Predictions of a model fitted to DFT for materials that may not exist (not simulated directly)

When an In$_2$SnS(001) slab (I$\bar{4}$2d) (from the bulk band edges) is calculated with ML-HSE06, the ionization energy is 4.8 eV.
We ran ML-r²SCAN+U on LiBaNpF$_8$ (Cm) and found that its shear modulus is 19 GPa.
We ran ML-r²SCAN+rVV10 on 1L PbI$_2$/HfN(100) and found that its unrelaxed work of separation is 1.7 J/m².
We ran ML-r²SCAN+rVV10 with HSE06 band edges on the interface between Ag(111) and BeO(11$\bar{2}$0) and found that its electron barrier is 5.0 eV.